Machine-learning estimates for known or invented materials (not calculations)

Sn8BiAs7 (P31c) by ML-r2SCAN+rVV10 → bulk modulus B 42.8 GPa